Machine-learning estimates, not calculations

ML-predicted HSE06 run on theta-Al2O3, Li at a site normally held by Al directly beside substitutional C on the O site (remark: shallow levels aren't counted) finished: transition level for -3/-4 relative to the VBM = 5.7 eV
estimated HSE06 run on monoclinic HfO2 (P21/c), Sr_Hf-Te_O complex (remark: shallow levels aren't counted) finished: transition level above valence band (+2/0) = 1.88 eV